Estimated by a model fitted to DFT

Compound & Space group & Case & Method & Remark & Location of ε(0/-2) above the valence band edge [eV] \\
\hline
α-Al2O3 & R-3c & N on O's site next to Sn on Al's site & ML-estimated HSE06 & shallow levels aren't counted & 6.64 \\